Rough figures, taken from calculations and perturbed at random

[approximate HSE06] silicon, complex of Ge replacing a Si atom and N on the Si site: energy gain upon Ge_Si(0) + N_Si(-1) → Ge_Si–N_Si(-1) = 0.53 eV
[approximate HSE06] wurtzite GaN, Mn in place of one Ga atom paired with a F atom at an interstitial site (remark: Mn_Ga–F_i can rearrange into a lower defect): energy of the -1/-2 transition above the valence band top = 3.26 eV
[approximate HSE06] 4H-SiC, P_C-V_C pair: reaction energy gain for P_C(+1) + v_C(+1) → P_C–v_C(+2) = -0.24 eV
[approximate HSE06] monoclinic HfO2, Zr_Hf substitutional defect paired with W at a site normally held by Hf at nearest-neighbour distance (remark: some electrons of W_Hf–Zr_Hf(-3) may be the host's own; some electrons of W_Hf(-3) may be the host's own): binding energy of the pair in charge state -3 = 0.05 eV
[approximate HSE06] 2H-AlN, S in place of one N atom paired with a vacancy on the Al site (remark: S_N–v_Al can rearrange into a lower defect; v_Al can rearrange into a lower defect): energy gain upon S_N(+1) + v_Al(-1) → S_N–v_Al(0) = 2.5 eV
[approximate HSE06] bixbyite In2O3, Zn on the In sublattice in the first coordination shell of substitutional Zn on the In site: binding energy at E_F = mid-gap = 0.32 eV
[approximate HSE06] sapphire (Al2O3), empty Al lattice site immediately neighbouring Ga substituting for Al (remark: Ga_Al–v_Al can rearrange into a lower defect; v_Al can rearrange into a lower defect): energy lowering upon pairing, Ga_Al(0) + v_Al(-3) → Ga_Al–v_Al(-3) = 0.08 eV
[approximate r2SCAN] SiO2, Li in interstitial configuration with charge +1, α-quartz: migration energy (along [0 0 1]) = 0.26 eV
[approximate HSE06] β-Ga2O3, Cl_O-F_O pair: neutral binding energy = -0.09 eV